Estimates, from a fitted model

# ML-estimated band gap energy [eV]; ML-estimated bulk modulus [GPa]; ML-estimated Debye temperature [K]
Li2CdAg4Pt3S10 is 1.2 63 208
MnLaNO is 1.4 108 336
K0.2Li0.8HSe is 3.6 14.6 209
Gd3BMoS9 is 2.0 55 266
Na3Tb3Co2CuSe10 is 1.1 44.5 208
SrI1.76Br0.24 is 5.3 21.9 143
In0.84Ga0.16As is 0.51 61 252
Ba2GdInTe4S is 1.6 33.7 175
Ag3ZrS3.85Se0.15 is 1.8 51 194
KSn2Br5 is 3.1 15.4 137
Pb7Tl2I6Cl10 is 3.1 22.0 119
Co2S3O8 is 4.0 38.4 354
CdGdRbTe3 is 2.0 21.0 143
Tl2KFe0.05Mo0.95F6 is 2.6 37.8 198
FeNaRb2Cl6 is 2.2 22.5 211
GeS0.6Se0.4 is 1.4 38.8 245
K5.96Na0.04Ti2S6O is 2.8 21.4 229
Zn0.6Mg0.4O is 4.2 130 491
H4Sr3As4Br4O4 is 3.2 27.4 201
Sr2Dy0.6Eu0.4MoO6 is 1.5 129 414
KCs2SeS6 is 2.3 14.1 162
Cu1.632Ba0.288O0.96B0.12 is 1.9 79 269
As2Ca4MgP4Zr2 is 0.77 64 357
Bi1.8Sb0.2Se3 is 0.57 39.4 170
CeTe2SbO (P4/nmm) is 0.34 49.6 180
Rb4Zr3Te15 is 0.9 23.5 161
Ge4P0.795As1.855 is 0.8 49.9 300
Fe1.75Sc0.25O3 is 2.1 207 588
Si0.8Pb0.2 is 0.37 77 329
MoZn4As3 is 0.78 80 290
Dy4Ge2S3O7 is 3.2 118 374
Ag2In1.92Al0.08SiS6 is 2.4 40.6 224